Properties predicted by machine learning for possibly hypothetical materials:

ML-DFT-r2SCAN gives the (001) surface of Ba3In2O5Cl2 (I4/mmm) (from the bulk band edges) an ionisation energy of 5.49 eV.
ML-DFT-r2SCAN predicts that the (001) surface of Ti3SiO8 (Immm) has an ionisation energy of 7.76 eV.
ML-r2SCAN+rVV10 predicts that scandium (0001) in contact with rock salt-type potassium chloride (001) (remark: this method failed a lab check) has an ideal work of separation of 0.41 J m⁻².
ML-r2SCAN with HSE06's shift gives amorphous P67Ti11Si12Zr10 oxide (remark: a learned potential made the glass; this method failed a lab check) an estimated Tauc bandgap E_g of 4.44 eV.
ML-r2SCAN, quasi-harmonic to first order gives Y6Cd3SiIrO17 (P2_1, No. 4) an α_V/3 at 300 K (r2SCAN) of 7.6 ppm/K.
ML-r2SCAN+rVV10 predicts that Im-3m tungsten (100) on top of F-43m zinc telluride (110) (remark: this method failed a lab check) has an ideal work of separation of 2.34 J m⁻².
ML-DFT-r2SCAN predicts that Cu2UO2(NO4)2 (C2/m) (remark: without LO-TO splitting) has a maximum zone-center phonon frequency (no LO-TO splitting) of 1524 cm^-1.
ML-r2SCAN+rVV10 gives Fm-3m Al(100) on Im-3m Li(110) (remark: this method failed a lab check) an ideal work of separation of 1.64 J m⁻².
ML-r2SCAN+rVV10 predicts that Ca8Zr4Hg3Te4Mo2 (C2/c, No. 15) has an estimated electronic band gap of 0.00 eV.
ML-r2SCAN with HSE06 band edges gives the point defect Ni_Se in copper indium selenide (I-42d, No. 122) (in the growth that favours it most) (remark: further charges may be stable) a formation energy with the Fermi level at midgap of 1.68 eV.
ML-DFT-r2SCAN gives calcium in copper at 650 K a Gibbs energy of GB segregation of -1.36 eV.
ML-r2SCAN with HSE06 band edges gives the point defect Zr_Y in Cs3Y(PO4)2 (P2_1, No. 4) (in the growth that favours it most) (remark: further charges may be stable) a formation energy with the Fermi level at midgap of -0.63 eV.
ML-DFT-r2SCAN gives the B2 HfPd(210) surface an E_vac − E_F of 3.83 eV.
ML-DFT-r2SCAN gives Ta5W5Mo2 (P4/mmm, No. 123) a B_0 of 261 GPa.
ML-DFT-r2SCAN gives PrYSnSO4 (P2_1/c, No. 14) a B_0 of 116 GPa.
ML-r2SCAN with HSE06 band edges predicts that La2Ni3 on top of silicon (100), with interfacial Sb (remark: this method failed a lab check) has a Schottky barrier to the conduction band of 0.31 eV.
ML-r2SCAN+rVV10 gives P-62m palladium silicide (10-10) on top of Fm-3m rubidium selenide (111) (remark: this method failed a lab check) an ideal work of separation of 0.66 J m⁻².
ML-DFT-HSE06 gives Hf3V3NiO11 (C2) an estimated electronic band gap of 1.76 eV.
ML-evGW0 predicts that ordered Hf0.25Zr0.75Mo0.75W0.25O4 (Fmm2, No. 42) has an estimated electronic band gap of 1.62 eV.
ML-DFT-r2SCAN predicts that Y3GaSe2 (Immm, No. 71) has a rigidity modulus of 45.8 GPa.
ML-DFT-r2SCAN gives Rb2XeF8 (Imm2, No. 44) an electron band mass of 5.8 mₑ.
ML-DFT-r2SCAN gives CsBa2Ta3O10 (P4/mmm, No. 123) a hole effective mass m_p* of 2.81 mₑ.
ML-DFT-r2SCAN gives a (011) slab of Lu2O2(O2) (Fmmm, No. 69) a surface formation energy of 1.03 J m⁻².
ML-r2SCAN+rVV10 gives Rb2Mg3BeBi2Cl16 (P-1) an electron band mass of 3.2 mₑ.
ML-r2SCAN+rVV10 gives ScSbTe3 (Pnma, No. 62) a rigidity modulus of 14.6 GPa.
ML-DFT-r2SCAN predicts that an amorphous SiO2/HfO2 stack with an oxide layer whose cations are 50% lanthanum and 50% neodymium (remark: a learned potential made the glass; this method failed a lab check; the HfO2 is largely crystalline) has a Vth change of -0.621 V.
ML-DFT-r2SCAN gives Zr in Mo at 550 K a Gibbs energy of GB segregation of -0.63 eV.
ML-DFT-r2SCAN gives HoTl2Sn (Pm-3m) an ω_p of 6.98 eV.
ML-r2SCAN+rVV10 predicts that Sr2Zn2Bi3 (C2/m, No. 12) has a formation enthalpy of -0.60 eV per atom.
ML-r2SCAN+rVV10 gives amorphous Sb16Ge10S48Ag26 (remark: a learned potential made the glass) a gravimetric density of 5.10 g/cm^3.
ML-DFT-r2SCAN gives Ti3Sn2S10 (Pbcn, No. 60) a formation enthalpy of -1.05 eV per atom.
ML-DFT-r2SCAN gives PdP3 (Im-3) an average linear thermal expansion coefficient at 300 K of 8.1 ppm/K.